formula; space group; system; functional; remark; result
monoclinic Si13As9; P2/m; Si vacancy migration, ion charge: 3, path: the easiest; ML-r²SCAN on a learned potential's paths; -; migration energy ΔEm 0.92 eV
NbPd3(001) [I4/mmm]/TiSi2(010) [Cmcm] interface; -; -; ML-r²SCAN+rVV10; this method failed a lab check; W_sep 4.70 J/m²